PtGeAs [P2/m, #10] by ML-r²SCAN => hyperbolic window width 0.00 eV
Pt3Fe5MnSc3Zr6 [P4mm, #99] by ML-r²SCAN => hyperbolic window width 0.00 eV
In3Pd6La2 [P-62m, #189] by ML-r²SCAN => hyperbolic window width 0.00 eV
Ga5Mg [Cmmm, #65] by ML-r²SCAN => hyperbolic window width 0.00 eV
Sn4Ir4Sr3 [Immm, #71] by ML-r²SCAN => hyperbolic window width 0.00 eV
Rh3CSb [P-1, #2] by ML-r²SCAN => hyperbolic window width 0.00 eV
SnHf2Ti2Sb [R3m, #160] by ML-r²SCAN => hyperbolic window width 0.00 eV
BiY6As2Se3 [C2/m, #12] by ML-r2SCAN+rVV10 => hyperbolic window width 0.00 eV
Cu7Mg2 [Cmcm, #63] by ML-r²SCAN => hyperbolic window width 0.00 eV
Ta2Pt4GeAs3 [P-4m2] by ML-r²SCAN => hyperbolic window width 0.00 eV
SnAg4Pd [C2/m, #12] by ML-r²SCAN => hyperbolic window width 0.00 eV
AlZnRh2Y2 [Ibam, #72] by ML-r²SCAN => hyperbolic window width 0.00 eV
Al2Ga2CaBa [P-3m1, #164] by ML-r²SCAN => hyperbolic window width 0.00 eV
Ga2CuSrSi [Imm2, #44] by ML-r²SCAN => hyperbolic window width 0.00 eV
InAu3Ca2Ge4 [P-4m2, #115] by ML-r²SCAN => hyperbolic window width 0.00 eV
Sr5ZnTl4 [P4/mmm] by ML-r²SCAN => hyperbolic window width 0.00 eV
Sn2FeSc [P4/mmm, #123] by ML-r²SCAN => hyperbolic window width 0.00 eV
Ca6AlGa3As6P2Pd8 [Amm2, #38] by ML-r²SCAN => hyperbolic window width 0.00 eV
Al10Ga3O17 [Cmcm, #63] by ML-r²SCAN => hyperbolic window width 0.81 eV
WNb6Ta [P21/c, #14] by ML-r²SCAN => hyperbolic window width 0.00 eV
Pt4SbAs [Cmc21] by ML-r²SCAN => hyperbolic window width 0.00 eV
Mg13Fe3 [P3m1, #156] by ML-r²SCAN => hyperbolic window width 0.00 eV
Pt10PdGaAl4 [Cmmm, #65] by ML-r²SCAN => hyperbolic window width 0.00 eV
Sn2Cu5Sc [P4/mmm, #123] by ML-r²SCAN => hyperbolic window width 0.00 eV
Zn5NbMg2C2 [P4/mbm, #127] by ML-r²SCAN => hyperbolic window width 0.01 eV
VNb4Ge3 [I4/mcm, #140] by ML-r²SCAN => hyperbolic window width 0.00 eV
Sr2RhCuMg [Imm2] by ML-r²SCAN => hyperbolic window width 0.00 eV
ScLu2Te2S [I4/mmm, #139] by ML-r2SCAN+rVV10 => hyperbolic window width 0.22 eV
AuNb4Sn3 [Pmmm, #47] by ML-r²SCAN => hyperbolic window width 0.00 eV
Nb2Ta4Si3C3 [C2/m, #12] by ML-r²SCAN => hyperbolic window width 0.00 eV
BiZr2 [I4/mmm, #139] by ML-r²SCAN => hyperbolic window width 0.00 eV
PdPt2Cu [Cmmm] by ML-r²SCAN => hyperbolic window width 0.00 eV